Estimates for ideal, clean interfaces

[estimated r2SCAN+rVV10] Cmcm ScGe(001) on a Fm3̄m ZrB₁₂(110) substrate: work of separation = 2.9 J/m²
[estimated r2SCAN+rVV10] Pnma Co₂Si(100) on a P6̄2m Pt₂Ge(101̄0) substrate: work of separation = 4.34 J/m²
[estimated r2SCAN+rVV10] R32 Ni₃Se₂(101̄1) on a Fm3̄m SrF₂(111) substrate (remark: this method failed a lab check: work of separation): work of separation = 0.34 J/m²
[estimated r2SCAN+rVV10] P3̄m1 BaMg₂Bi₂(0001) on a P6₃/mmc Li₃P(0001) substrate: work of separation = 0.88 J/m²
[estimated r2SCAN+rVV10] Cmc2₁ Zn₂PN₃(100) on a Fm3̄m CaF₂(110) substrate: work of separation = 0.84 J/m²
[estimated r2SCAN+rVV10] Sr(111)/C49-structured TiSi₂(010) stack (remark: this method has passed no lab check, and failed one on pairs that react): work of separation = 1.81 J/m²
[estimated r2SCAN+rVV10] Pm3̄m LaZn(100) on a P4/mmm TiAlN₂(110) [rock salt (100)] substrate: work of separation = 1.57 J/m²
[estimated r2SCAN+rVV10] Co(0001)/LaPO₄(001) stack (remark: this method failed a lab check: a work of adhesion's change between two substrates): work of separation = 0.83 J/m²